# Properties predicted by machine learning for known or invented materials (not calculations)

Ga2RhSi (I4/mmm, no. 139) | ML-DFT (r2SCAN) | (ρλ)_max (worst transport axis): 15.2 ×10⁻¹⁶ Ω m²
BiIn2NiO6 (R3, no. 146) | ML-r²SCAN+U | (ρλ)_max (worst transport axis): 192 ×10⁻¹⁶ Ω m²
Ag6Pd8RhSn4 (P21/c, no. 14) | ML-DFT (r2SCAN) | (ρλ)_max (worst transport axis): 22.2 ×10⁻¹⁶ Ω m²
Hf5Mn (R-3, no. 148) | ML-DFT (r2SCAN) | (ρλ)_max (worst transport axis): 29.8 ×10⁻¹⁶ Ω m²
AgAu7Hf24ScSe7 (Cmcm, no. 63) | ML-DFT (r2SCAN) | (ρλ)_max (worst transport axis): 78 ×10⁻¹⁶ Ω m²
Bi2Pd3S2 (C2/m, no. 12) | ML-DFT (r2SCAN) | (ρλ)_max (worst transport axis): 40.6 ×10⁻¹⁶ Ω m²
MgPd2Sn2 (Pmma, no. 51) | ML-DFT (r2SCAN) | (ρλ)_max (worst transport axis): 25.2 ×10⁻¹⁶ Ω m²
Al3C4GeLa12N4 (P4mm, no. 99) | ML-DFT (r2SCAN) | (ρλ)_max (worst transport axis): 135 ×10⁻¹⁶ Ω m²
Ca2NiPt3Ge4 (P-4m2) | ML-DFT (r2SCAN) | (ρλ)_max (worst transport axis): 46.1 ×10⁻¹⁶ Ω m²
Hf5Ni4Ru (P4/mmm, no. 123) | ML-DFT (r2SCAN) | (ρλ)_max (worst transport axis): 19.6 ×10⁻¹⁶ Ω m²
CaHf3Se8Ti (R-3m, no. 166) | ML-r²SCAN+rVV10 | (ρλ)_max (worst transport axis): 405 ×10⁻¹⁶ Ω m²
Fe15NiSb7As9 (Pmmn) | ML-DFT (r2SCAN) | (ρλ)_max (worst transport axis): 53 ×10⁻¹⁶ Ω m²
LaIn2RuO8 (Cmmm) | ML-DFT (r2SCAN) | (ρλ)_max (worst transport axis): 324 ×10⁻¹⁶ Ω m²
Pd5RhZr2 (Pbam, no. 55) | ML-DFT (r2SCAN) | (ρλ)_max (worst transport axis): 23.5 ×10⁻¹⁶ Ω m²
Ca3CuIn (Cmcm, no. 63) | ML-DFT (r2SCAN) | (ρλ)_max (worst transport axis): 22.3 ×10⁻¹⁶ Ω m²
RbAg2Se2 (P4/mmm) | ML-r²SCAN+rVV10 | (ρλ)_max (worst transport axis): 129 ×10⁻¹⁶ Ω m²
Au4Mg2NbY (R-3m, no. 166) | ML-DFT (r2SCAN) | (ρλ)_max (worst transport axis): 18.6 ×10⁻¹⁶ Ω m²
Mg8Sn2Li (Cmmm) | ML-DFT (r2SCAN) | (ρλ)_max (worst transport axis): 21.0 ×10⁻¹⁶ Ω m²
B4Co5Hf2 (Ibca, no. 73) | ML-DFT (r2SCAN) | (ρλ)_max (worst transport axis): 31.3 ×10⁻¹⁶ Ω m²
ordered Ba0.8Sr0.2Zn (P4/mmm, no. 123) | ML-DFT (r2SCAN) | (ρλ)_max (worst transport axis): 22.8 ×10⁻¹⁶ Ω m²
LaMg3Pt (P21/m, no. 11) | ML-DFT (r2SCAN) | (ρλ)_max (worst transport axis): 28.5 ×10⁻¹⁶ Ω m²
SrRhPdAuTe (P4/nmm) | ML-DFT (r2SCAN) | (ρλ)_max (worst transport axis): 34.3 ×10⁻¹⁶ Ω m²
Al4Ag2Zn3 (C2/m) | ML-DFT (r2SCAN) | (ρλ)_max (worst transport axis): 12.6 ×10⁻¹⁶ Ω m²
C6ErMo4Sc3 (P-6m2, no. 187) | ML-DFT (r2SCAN) | (ρλ)_max (worst transport axis): 45.1 ×10⁻¹⁶ Ω m²
AsRuSc2 (P4/mmm, no. 123) | ML-DFT (r2SCAN) | (ρλ)_max (worst transport axis): 16.7 ×10⁻¹⁶ Ω m²
CaIrSi2Ga (Imm2) | ML-DFT (r2SCAN) | (ρλ)_max (worst transport axis): 19.2 ×10⁻¹⁶ Ω m²
RhSb3Y4 (Pmm2, no. 25) | ML-DFT (r2SCAN) | (ρλ)_max (worst transport axis): 76 ×10⁻¹⁶ Ω m²
Fe3AuLa4 (P4/mmm) | ML-DFT (r2SCAN) | (ρλ)_max (worst transport axis): 30.2 ×10⁻¹⁶ Ω m²
AlTi2W (P4/mmm, no. 123) | ML-DFT (r2SCAN) | (ρλ)_max (worst transport axis): 18.9 ×10⁻¹⁶ Ω m²
CuGaHo (P63mc, no. 186) | ML-DFT (r2SCAN) | (ρλ)_max (worst transport axis): 25.2 ×10⁻¹⁶ Ω m²
CrAlF3 (R-3) | ML-DFT (r2SCAN) | (ρλ)_max (worst transport axis): 439 ×10⁻¹⁶ Ω m²
AuPd2RuSc4 (R-3m, no. 166) | ML-DFT (r2SCAN) | (ρλ)_max (worst transport axis): 12.1 ×10⁻¹⁶ Ω m²